Estimated by a model fitted to DFT

Compound & Space group & Case & Method & Remark & Result \\
\hline
wurtzite aluminum nitride & - & Nb incorporated on the Al sublattice next to Fe in an interstitial position & ML-estimated HSE06 & - & pairing energy (energy released on pairing) for Fermi energy at the conduction band edge 1.27 eV \\
h-boron nitride & - & O incorporated on the N sublattice next to Mn in an interstitial position & estimated HSE06 & shallow levels aren't counted & E(−/0) - E$_{VBM}$ 5.36 eV \\
m-hafnium dioxide & - & Mg incorporated on the Hf sublattice next to Re incorporated on the Hf sublattice & ML-HSE06 & - & pairing energy (energy released on pairing) for neutral pair from neutral constituents 4.77 eV \\
cubic diamond (carbon) & - & substitutional Bi dopant next to a substitutional N dopant & ML-HSE06 & - & pairing energy (energy released on pairing) for Fermi energy at the valence band edge 0.15 eV \\
hexagonal lanthanum(III) oxide & - & As incorporated on the La sublattice next to an O vacancy defect & estimated HSE06 & - & pairing energy (energy released on pairing) for $\mathrm{As_{La}}$′′′′ + $\mathrm{Vac_{O}}^{×}$ -> ($\mathrm{As_{La}}$-$\mathrm{Vac_{O}}$)′′′′ 1.31 eV \\
sinoite (disilicon dinitride oxide) & - & Lu incorporated on the Si sublattice next to Ni in an interstitial position & ML-HSE06 & shallow levels aren't counted & E(0/+) - E$_{VBM}$ 1.27 eV \\
4H-silicon carbide & - & $\mathrm{Mg_{i}}$ migration, 2+ charge state & ML-r2SCAN & - & migration barrier 2.45 eV \\
α-aluminium oxide & R$\bar{3}$c, no. 167 & As incorporated on the O sublattice next to an O vacancy defect & ML-estimated HSE06 & shallow levels aren't counted & E(0/+) - E$_{VBM}$ 4.3 eV \\
zinc-blende InP & F-43m & As on In's site next to Cd on In's site & estimated HSE06 & - & pairing energy (energy released on pairing) for $\mathrm{As_{In}}^{••}$ + $\mathrm{Cd_{In}}$′ -> ($\mathrm{As_{In}}$-$\mathrm{Cd_{In}}$)$^{•}$ 0.65 eV \\
monoclinic HZO & Pc, no. 7 & Ge incorporated on the Hf sublattice next to a Hf vacancy defect, alloy with ordered site occupancy & ML-HSE06 & - & pairing energy (energy released on pairing) for $\mathrm{Ge_{Hf}}^{×}$ + $\mathrm{Vac_{Hf}}$′′ -> ($\mathrm{Ge_{Hf}}$-$\mathrm{Vac_{Hf}}$)′′ 0.72 eV \\
rutile titania & - & $\mathrm{Sb_{i}}$ migration, 1+ charge state & ML-predicted HSE06 & - & migration barrier 1.19 eV \\
2H-tungsten disulphide & P6$_3$/mmc, no. 194 & Ca incorporated on the W sublattice next to N incorporated on the S sublattice & ML-HSE06 & - & pairing energy (energy released on pairing) for $\mathrm{Ca_{W}}^{×}$ + $\mathrm{N_{S}}^{×}$ -> ($\mathrm{Ca_{W}}$-$\mathrm{N_{S}}$)$^{×}$ 0.77 eV \\
monoclinic zirconium oxide & P2$_1$/c, no. 14 & Sr incorporated on the Zr sublattice next to Ta incorporated on the Zr sublattice & ML-HSE06 & - & pairing energy (energy released on pairing) for $\mathrm{Sr_{Zr}}^{×}$ + $\mathrm{Ta_{Zr}}^{•}$ + h⁺ -> ($\mathrm{Sr_{Zr}}$-$\mathrm{Ta_{Zr}}$)$^{••}$ 0.38 eV \\
cubic boron arsenide & F$\bar{4}$3m, no. 216 & B vacancy defect next to Co in an interstitial position & ML-estimated HSE06 & - & pairing energy (energy released on pairing) for neutral pair from neutral constituents 2.6 eV \\
cuprite dicopper oxide & - & $\mathrm{Ge_{i}}$ migration, 2+ charge state & ML-predicted HSE06 & - & migration barrier 0.57 eV \\
quartz-type germanium oxide & - & Ba incorporated on the Ge sublattice next to S incorporated on the O sublattice & ML-estimated HSE06 & - & pairing energy (energy released on pairing) for $\mathrm{Ba_{Ge}}$′′ + $\mathrm{S_{O}}^{×}$ -> ($\mathrm{Ba_{Ge}}$-$\mathrm{S_{O}}$)′′ 0.77 eV \\
SiO2 & P3221 & Ba migration by the interstitial mechanism, α-quartz, charge +2 & ML-r2SCAN & - & migration barrier 0.42 eV \\
2H-tungsten diselenide & - & F incorporated on the Se sublattice next to Ta incorporated on the W sublattice & ML-HSE06 & shallow levels aren't counted & E$_{CBM}$ - E(−/0) 0.14 eV \\
ceria (CeO2) & Fm-3m & Ti on Ce's site next to Zn on Ce's site & ML-predicted HSE06 & - & pairing energy (energy released on pairing) for Fermi energy at mid-gap 0.48 eV \\
β-Si3N4 & P63/m & Ti on Si's site next to Zr on Si's site & surrogate HSE06 & - & pairing energy (energy released on pairing) for $\mathrm{Ti_{Si}}^{×}$ + $\mathrm{Zr_{Si}}^{×}$ -> ($\mathrm{Ti_{Si}}$-$\mathrm{Zr_{Si}}$)$^{×}$ 0.09 eV \\
wurtzite gallium(III) nitride & - & Br incorporated on the N sublattice next to C incorporated on the Ga sublattice & ML-estimated HSE06 & - & pairing energy (energy released on pairing) for $\mathrm{Br_{N}}^{••}$ + $\mathrm{C_{Ga}}^{•}$ -> ($\mathrm{Br_{N}}$-$\mathrm{C_{Ga}}$)$^{•••}$ 0.36 eV \\
zinc blende cadmium telluride & - & $\mathrm{Ti_{i}}$ migration, 4+ charge state & estimated r2SCAN & - & migration barrier 1.33 eV \\
diamond cubic Si & Fd-3m & interstitial Cl next to interstitial K & surrogate HSE06 & shallow levels aren't counted & E(+/2+) - E$_{VBM}$ 0.7 eV \\
2H-molybdenum(IV) sulfide & - & La incorporated on the Mo sublattice next to Mg incorporated on the Mo sublattice & ML-HSE06 & - & pairing energy (energy released on pairing) for $\mathrm{La_{Mo}}$′ + $\mathrm{Mg_{Mo}}$′′ -> ($\mathrm{La_{Mo}}$-$\mathrm{Mg_{Mo}}$)′′′ -0.12 eV \\